# Output of a DFT surrogate for real and hypothetical materials

ML-r2SCAN meta-GGA gives Ba3P6O6N8 (P-3, #147) an effective hole mass of 1.52 m₀.